Machine-learning estimates, not calculations

[ML-predicted HSE06] tetragonal SrTiO3 (I4/mcm), Cd on Sr's site next to Ni on Sr's site: E_bind (positive = bound) for (Cd_Sr–Ni_Sr)′′ formed from Cd_Sr^× + Ni_Sr′′ = 0.04 eV
[surrogate HSE06] rutile TiO2, substitutional Li on the Ti site adjacent to the K interstitial: E_bind (positive = bound) for Fermi energy at mid-gap = 0.44 eV